{"compound": "Cu2Nb", "space_group": "C2/m", "method": "ML-r²SCAN", "longitudinal sound speed [km/s]": 5.31}
{"compound": "Cu3Ni2La2", "space_group": "C2/m", "method": "ML-r²SCAN", "longitudinal sound speed [km/s]": 3.92}
{"compound": "NiZn2V", "space_group": "F-43m", "method": "ML-r²SCAN", "longitudinal sound speed [km/s]": 5.28}
{"compound": "Ni6SrGe4", "space_group": "P-6m2", "method": "ML-r²SCAN", "longitudinal sound speed [km/s]": 5.22}
{"compound": "As2Si3O9", "space_group": "P63/m", "method": "ML-r²SCAN+rVV10", "longitudinal sound speed [km/s]": 4.85}
{"compound": "Na3LiY4O8", "space_group": "P212121", "method": "ML-r²SCAN", "longitudinal sound speed [km/s]": 6.42}
{"compound": "Al8Sc3Y", "space_group": "R3m", "method": "ML-r²SCAN", "longitudinal sound speed [km/s]": 7.65}
{"compound": "Al3Mg9La", "space_group": "C2/m", "method": "ML-r²SCAN", "longitudinal sound speed [km/s]": 6.19}
{"compound": "IrLa4SbB2", "space_group": "P2/m", "method": "ML-r²SCAN+rVV10", "longitudinal sound speed [km/s]": 3.65}
{"compound": "YbCsO2", "space_group": "R-3m", "method": "ML-r²SCAN", "longitudinal sound speed [km/s]": 4.41}
{"compound": "Al2HgS4", "space_group": "I-4", "method": "ML-r²SCAN+rVV10", "longitudinal sound speed [km/s]": 4.31}
{"compound": "HgPd2Ba", "space_group": "Pmmn", "method": "ML-r²SCAN", "longitudinal sound speed [km/s]": 2.88}
{"compound": "ZrGaSr2S5", "space_group": "Cmc21", "method": "ML-r²SCAN", "longitudinal sound speed [km/s]": 4.80}
{"compound": "Ga6Ni2Sc", "space_group": "P6/mmm", "method": "ML-r²SCAN", "longitudinal sound speed [km/s]": 5.04}
{"compound": "Mo2Zr2Ti", "space_group": "Immm", "method": "ML-r²SCAN", "longitudinal sound speed [km/s]": 5.32}
{"compound": "V2Ba8Sb2P2O7", "space_group": "R-3m", "method": "ML-r²SCAN+rVV10", "longitudinal sound speed [km/s]": 4.14}
{"compound": "Zr3Ni3Ga2", "space_group": "P63/mcm", "method": "ML-r²SCAN", "longitudinal sound speed [km/s]": 5.47}
{"compound": "HfTi2B2", "space_group": "P4/mbm", "method": "ML-r²SCAN", "longitudinal sound speed [km/s]": 6.85}
{"compound": "V5Ge4B7", "space_group": "Fmmm", "method": "ML-r²SCAN", "longitudinal sound speed [km/s]": 7.77}
{"compound": "Ga8Mg3Ho3", "space_group": "Immm", "method": "ML-r²SCAN", "longitudinal sound speed [km/s]": 4.37}
{"compound": "Ti4Mn5Ga", "space_group": "P4/mmm", "method": "ML-r²SCAN", "longitudinal sound speed [km/s]": 5.24}
{"compound": "BaCaGe12IrPt", "space_group": "Pm-3m", "method": "ML-r²SCAN", "longitudinal sound speed [km/s]": 4.25}
{"compound": "Zn3Sb2As4", "space_group": "P43212", "method": "ML-r²SCAN", "longitudinal sound speed [km/s]": 4.06}
{"compound": "Bi2Zr3TiP2", "space_group": "P3m1", "method": "ML-r²SCAN", "longitudinal sound speed [km/s]": 5.08}
{"compound": "Tm2Sc2Ra2S", "space_group": "I4/mmm", "method": "ML-r²SCAN+rVV10", "longitudinal sound speed [km/s]": 2.84}
{"compound": "KC3O4", "space_group": "P21/c", "method": "ML-r²SCAN", "longitudinal sound speed [km/s]": 4.06}
{"compound": "Al2YN", "space_group": "R-3m", "method": "ML-r²SCAN", "longitudinal sound speed [km/s]": 7.27}
{"compound": "SnNi7P2", "space_group": "I4/mmm", "method": "ML-r²SCAN", "longitudinal sound speed [km/s]": 5.94}
{"compound": "K4GeSb2Te", "space_group": "I-42m", "method": "ML-r²SCAN+rVV10", "longitudinal sound speed [km/s]": 3.06}
{"compound": "Ba8Sr2Au", "space_group": "C2/m", "method": "ML-r²SCAN", "longitudinal sound speed [km/s]": 2.12}
{"compound": "Ga3ScN4", "space_group": "Cm", "method": "ML-r²SCAN", "longitudinal sound speed [km/s]": 7.39}
{"compound": "MnCaGe", "space_group": "P4/nmm", "method": "ML-r²SCAN", "longitudinal sound speed [km/s]": 5.13}